## CuLiSe in Pnma
ML-r2SCAN+rVV10 results
elastic constant (C33): 98 GPa

## Mn6CrAl in Cmmm
ML-r2SCAN results
elastic constant (C33): 146 GPa